Machine-learning estimates, not calculations

[surrogate HSE06 hybrid DFT] C [Fd-3m], Ge–Te complex (GeC–TeC): binding energy E_b (Ge_C (q = 0) + Te_C (q = +1) -> (Ge_C-Te_C) (q = +1), positive = bound) = -1.34 eV
[surrogate HSE06 hybrid DFT] diamond-cubic Ge, C–H complex (C_i–H_i): binding energy E_b (C_i (q = 0) + H_i (q = -1) -> (C_i-H_i) (q = -1), positive = bound) = 2.01 eV
[ML-HSE06 hybrid DFT] quartz-type GeO2, Se–H complex (Se_O–H_i): binding energy E_b (neutral pair from neutral constituents, positive = bound) = 0.2 eV
[ML-HSE06 hybrid DFT] monoclinic ZrO2 [P21/c], Sr on Zr's site next to W on Zr's site: binding energy E_b (Sr_Zr (q = -2) + W_Zr (q = 0) -> (Sr_Zr-W_Zr) (q = -2), positive = bound) = 0.18 eV
[estimated HSE06 hybrid DFT] diamond cubic Si, As–Cr complex (As_Si–Cr_i): binding energy E_b (As_Si (q = +1) + Cr_i (q = +1) -> (As_Si-Cr_i) (q = +2), positive = bound) = -0.41 eV
[surrogate HSE06 hybrid DFT] 4H-SiC, Al–Na complex (Al_Si–Na_i): binding energy E_b (Fermi level at the conduction band minimum, positive = bound) = 0.63 eV
[surrogate HSE06 hybrid DFT] low quartz (SiO2), Na–S complex (NaSi–SO): binding energy E_b (Na_Si (q = -1) + S_O (q = 0) -> (Na_Si-S_O) (q = -1), positive = bound) = 4.19 eV
[estimated HSE06 hybrid DFT] baddeleyite-type HfO2, vacancy–Li complex (v_O–Li_i): binding energy E_b (neutral pair from neutral constituents, positive = bound) = 1.35 eV
[ML-HSE06 hybrid DFT] wurtzite AlN, S–Fe complex (S_N–Fe_i): binding energy E_b (S_N (q = +1) + Fe_i (q = +2) -> (S_N-Fe_i) (q = +3), positive = bound) = -1.24 eV
[ML-HSE06 hybrid DFT] zircon-type ZrSiO4, Y–H complex (Y_Si–H_i): binding energy E_b (Y_Si (q = -1) + H_i (q = -1) -> (Y_Si-H_i) (q = -2), positive = bound) = 0 eV
[ML-estimated HSE06 hybrid DFT] cubic Y2O3 [Ia-3], Ca on Y's site next to interstitial K: binding energy E_b (Ca_Y (q = 0) + K_i (q = +1) -> (Ca_Y-K_i) (q = +1), positive = bound) = 0.29 eV
[surrogate HSE06 hybrid DFT] ordered Hf0.5Zr0.5O2 [Pc], As–Sr complex (AsO–SrZr), chemically ordered alloy: binding energy E_b (As_O (q = +5) + Sr_Zr (q = 0) -> (As_O-Sr_Zr) (q = +5), positive = bound) = 3.03 eV
[surrogate HSE06 hybrid DFT] zinc blende Si0.5Ge0.5, B–I complex (BSi–IGe), chemically ordered alloy: binding energy E_b (B_Si (q = -1) + I_Ge (q = +1) -> (B_Si-I_Ge) (q = 0), positive = bound) = 0.78 eV
[estimated HSE06 hybrid DFT] zinc-blende GaSb [F-43m], Nb on Ga's site next to Zn on Ga's site: binding energy E_b (Fermi level at the conduction band minimum, positive = bound) = 0 eV
[ML-estimated HSE06 hybrid DFT] sapphire (Al2O3), W–Zn complex (WAl–ZnAl): binding energy E_b (neutral pair from neutral constituents, positive = bound) = 4.73 eV
[estimated HSE06 hybrid DFT] c-In2O3, Mg–O complex (Mg_In–O_i): binding energy E_b (Mg_In (q = -1) + O_i (q = 0) -> (Mg_In-O_i) (q = -1), positive = bound) = 0.45 eV
[ML-estimated HSE06 hybrid DFT] cuprite (Cu2O), Hf–Na complex (HfCu–NaCu): binding energy E_b (Hf_Cu (q = 0) + Na_Cu (q = 0) -> (Hf_Cu-Na_Cu) (q = 0), positive = bound) = 0.21 eV
[estimated HSE06 hybrid DFT] zinc blende GaAs, B–Ti complex (BGa–TiGa): binding energy E_b (B_Ga (q = 0) + Ti_Ga (q = 0) -> (B_Ga-Ti_Ga) (q = 0), positive = bound) = 0.04 eV
[surrogate HSE06 hybrid DFT] HfSiO4 [I41/amd], Sb on Si's site next to interstitial O: binding energy E_b (Sb_Si (q = +1) + O_i (q = 0) -> (Sb_Si-O_i) (q = +1), positive = bound) = 0.03 eV
[ML-HSE06 hybrid DFT] wurtzite ZnO, P–S complex (PZn–SO): binding energy E_b (P_Zn (q = +1) + S_O (q = 0) -> (P_Zn-S_O) (q = +1), positive = bound) = 0.29 eV
[ML-estimated HSE06 hybrid DFT] 2H-MoS2 [P63/mmc], In on Mo's site next to interstitial H: binding energy E_b (In_Mo (q = -2) + H_i (q = +1) -> (In_Mo-H_i) (q = -1), positive = bound) = 1.16 eV
[estimated HSE06 hybrid DFT] hexagonal BN, Be–La complex (BeB–LaB): binding energy E_b (neutral pair from neutral constituents, positive = bound) = 2.08 eV
[ML-estimated HSE06 hybrid DFT] anatase (TiO2), As–H complex (As_O–H_i): binding energy E_b (As_O (q = +1) + H_i (q = +1) -> (As_O-H_i) (q = +2), positive = bound) = 0.3 eV
[ML-HSE06 hybrid DFT] wurtzite GaN [P63mc], Cd on Ga's site next to interstitial O: binding energy E_b (Cd_Ga (q = -1) + O_i (q = -2) -> (Cd_Ga-O_i) (q = -3), positive = bound) = -0.78 eV